| crystal | symmetry | functional | pressure coefficient of the band gap dE_g/dP [meV/GPa] |
|---|---|---|---|
| SrMg3SiN4 | I41/a | ML-r²SCAN | 51 |
| Te4O5N2 | P1 | ML-r²SCAN | -69 |
| ZrW2O8 | P-31c | ML-r²SCAN+rVV10 | -1 |
| calcium strontium molybdenum oxide CaSr7Mo8O24 | P2 | ML-r²SCAN+U | -9 |
| sodium calcium iridium oxide NaCa3IrO6 | R-3c | ML-r²SCAN | -8 |
| CaFe2O4-type SrY2O4 | - | ML-r²SCAN | -4 |
| SrMo2PdWF18 | P-1 | ML-r²SCAN+U+rVV10 | -23 |
| cesium aluminum selenide CsAlSe2 | Fd-3m | ML-r²SCAN | 110 |
| ZnMnIO6 | P-31c | ML-r²SCAN+U | -1 |
| CaLaNaTe3 | P21/m | ML-r²SCAN+rVV10 | -70 |
| SrGe2Au2Se4S3 | R3c | ML-r²SCAN+rVV10 | -125 |
| Al4In2Te3As8 | P-4m2 | ML-r²SCAN | 13 |